Estimates, from a fitted model

For each compound: ML-estimated bandgap [eV]; ML-estimated melting temperature T_m [K]
Sr<sub>2</sub>Sb<sub>1.4</sub>Ta<sub>0.6</sub>S<sub>3</sub>O<sub>2</sub> | 1.9, 1374
Ag<sub>3</sub>As<sub>0.8</sub>Sb<sub>0.2</sub>S<sub>3</sub> | 2.0, 747
Rb2S0.4W0.6O4 | 4.7, 1077
Hf<sub>2</sub>Nb<sub>2</sub>O<sub>9</sub> | 4.2, 2102
AgFeSO | 1.1, 1180
Ba<sub>3</sub>S<sub>4</sub>Cl<sub>2</sub> | 2.7, 1172
CsTb<sub>9</sub>(Ba<sub>2</sub>Se<sub>9</sub>)<sub>2</sub> | 2.0, 1818
Ga<sub>0.04</sub>B<sub>0.96</sub>Cl<sub>3</sub> | 5.7, 205